Q: What does ML-r²SCAN give for MnZn4Te5 (R3m, No. 160) (absolute temperature 300 K)?
A: The median lifetime of the phonons responsible for heat conduction is 108 ps.

Task: estimate the ML-r²SCAN result for ScSr2SbO6 (R3, No. 146) (absolute temperature 300 K).
Answer: median lifetime of the phonons responsible for heat conduction 1.95 ps

Task: estimate the ML-r²SCAN result for Ga4Al2Li6Si3S17 (Pbcn, No. 60) (absolute temperature 300 K).
Answer: median lifetime of the phonons responsible for heat conduction 24.4 ps

Task: estimate the ML-r²SCAN+rVV10 result for Ca3PCl3 (Pm-3m, No. 221) (absolute temperature 300 K).
Answer: median lifetime of the phonons responsible for heat conduction 4.4 ps

Task: estimate the ML-r²SCAN result for WYN3 (P2_1/m, No. 11) (absolute temperature 300 K).
Answer: median lifetime of the phonons responsible for heat conduction 17.0 ps

Task: estimate the ML-r²SCAN result for Ca4C7 (P2_1/c, No. 14) (absolute temperature 300 K).
Answer: median lifetime of the phonons responsible for heat conduction 4.8 ps

Task: estimate the ML-r²SCAN result for NaBaYB2O6 (R-3, No. 148) (absolute temperature 300 K).
Answer: median lifetime of the phonons responsible for heat conduction 2.47 ps

Task: estimate the ML-r²SCAN result for ZnSrP (C2/m, No. 12) (absolute temperature 300 K).
Answer: median lifetime of the phonons responsible for heat conduction 12.0 ps